This document contains no calculations or measurements, only machine-learned estimates of what each named method would give. Some random noise has been added.

Note that the surrogate HSE06 binding energy (cost of moving the two defects far apart, all species neutral) for the nearest-neighbour pair of the Co_i defect and a substitutional vanadium atom in Si is 1.37 eV.
Entry for the defect in silicon made by adding a single Ag interstitial to a vacancy whose nearest neighbours include three In (remark: all defects neutral): surrogate HSE06 interstitial trapping energy = about 2.2 eV.
As for a vacancy whose nearest neighbours include two Sb in Si (Fd-3m) after capturing Mo at an interstitial site, the trapping energy (energy released when the neutral cluster binds one more neutral interstitial) with surrogate HSE06 comes out at 2.8 eV.
Going by surrogate HSE06, the pair binding energy (neutral charge states, negative if unbound) for the Al_Si substitutional defect and the B-on-Si substitution side by side in SiGe, ordered as zinc blende (the real alloy is random) should be -0.1 eV.
